Estimates, from a fitted model

Columns: ML-estimated stiffness coefficient C33 [GPa]; ML-estimated bulk modulus B [GPa]; ML-estimated formation enthalpy [eV per atom]; ML-estimated Debye temperature [kelvin]; ML-estimated temperature of fusion [K]
MgZnFe2As2O10, 183 112 -1.8 490 1371
Ba2Al3Ni8, 170 91 -0.37 310 1374
DyAgTe2, 67 45.0 -1.0 180 1365
Lu0.95Ni0.05, 79 50 -0.13 180 1524
BaBrF3Fe, 51 44.3 -2.9 250 1126
NiC2 [P6222], 356 226 0.33 640 1424
SrNi(CO3)2, 106 91 -2.0 480 1450
OP, 36.4 12.5 -1.6 300 591
Ta6AsP2, 328 219 -0.65 310 2455
Cu5SiP2, 181 117 -0.19 340 1235
AlTe, 50.0 27.9 -0.52 200 1198
CdBrCl, 24.6 21.9 -1.2 160 816
Si2Os [P6222], 408 225 -0.39 490 1995
Be0.035Zr0.035Al0.9207In0.0093N, 347 197 -1.6 870 2347
EuMn4In8, 125 60 -0.17 230 1091
CePtSi5, 218 121 -0.60 380 1581
Ru0.7Ni0.3, 485 271 0.05 500 1895
Ag0.71Ni0.29, 157 121 0.12 260 1168
HfAg2, 193 122 -0.10 250 1557
TiB1.8518Si0.1182, 446 236 -1.0 1100 3180
YbNi2B2P, 260 166 -0.74 400 1786
Gd3Al3CoSi2, 165 89 -0.73 370 1745
CoO5, 34.9 17.5 -0.37 290 392
Mg0.66Ni0.34F2, 182 103 -3.3 580 1507